# Values estimated by a neural network for materials that may not exist

Calculations on monoclinic Rb3Sr2PaS6 [C2/m] with ML-r2SCAN+rVV10 yield an E(VB) − E(VB−1) of 0.002 eV. Calculations on orthorhombic BeNb2CdN2O12 [Pnna] with ML-r2SCAN+rVV10 yield an E(VB) − E(VB−1) of 0.000 eV. With ML-r2SCAN+rVV10, we obtain for rhombohedral ZrHSCl [R3m] an E(VB) − E(VB−1) of 0.934 eV. With ML-r2SCAN, we obtain for MgScNb2N5 [P2/m] an E(VB) − E(VB−1) of 0.158 eV. With ML-r2SCAN, we obtain for monoclinic La4Sc4O11 [Pm] an E(VB) − E(VB−1) of 0.414 eV. With ML-r2SCAN+rVV10, we obtain for monoclinic Cs4Y10P6Se12S19 [Cm] an E(VB) − E(VB−1) of 0.075 eV. Calculations on Rb2NbNiS4 [Fddd] with ML-r2SCAN+rVV10 yield an E(VB) − E(VB−1) of 0.003 eV. With ML-r2SCAN, we obtain for orthorhombic Li3BiGeO5 [Pna21] an E(VB) − E(VB−1) of 0.000 eV. With ML-r2SCAN, we obtain for BaAu2(SO4)4 [Fddd] an E(VB) − E(VB−1) of 0.002 eV. With ML-r2SCAN+rVV10, we obtain for hexagonal InGaTeSe [P63mc] an E(VB) − E(VB−1) of 0.266 eV. Calculations on Cs6Cu3Ge2Au3Br22 [C2/c] with ML-r2SCAN+rVV10 yield an E(VB) − E(VB−1) of 0.009 eV. Calculations on monoclinic Rb3Sr3Gd2Au2O12 [P21/m] with ML-r2SCAN yield an E(VB) − E(VB−1) of 0.028 eV. With ML-r2SCAN+rVV10, we obtain for trigonal Cs3HI2 [P-3m1] an E(VB) − E(VB−1) of 1.220 eV. With ML-r2SCAN, we obtain for Rb2Pt(CO3)2 [C2/m] an E(VB) − E(VB−1) of 0.601 eV. Calculations on monoclinic PbSnBr4 [C2/m] with ML-r2SCAN+rVV10 yield an E(VB) − E(VB−1) of 0.649 eV. With ML-r2SCAN+rVV10, we obtain for monoclinic LaMgAuS3 [P21/m] an E(VB) − E(VB−1) of 0.643 eV.